Estimated by a model fitted to DFT

{"compound": "cubic ZnS(100) on top of BaMg2As2(0001)", "method": "ML-estimated r²SCAN+rVV10", "work of separation per unit area [J/m^2]": 1.13}
{"compound": "SrCuAs(10-10) on top of Rh2S3(100)", "method": "ML-estimated r²SCAN+rVV10", "work of separation per unit area [J/m^2]": 1.39}
{"compound": "RuAl(110) on top of PbS(111)", "method": "ML-estimated r²SCAN+rVV10", "remark": "this method failed a lab check: work of separation", "work of separation per unit area [J/m^2]": 1.05}
{"compound": "R-3m Pt2Te3(0001) on P6/mmm SrPd5(10-10)", "method": "ML-estimated r²SCAN+rVV10", "work of separation per unit area [J/m^2]": 1.72}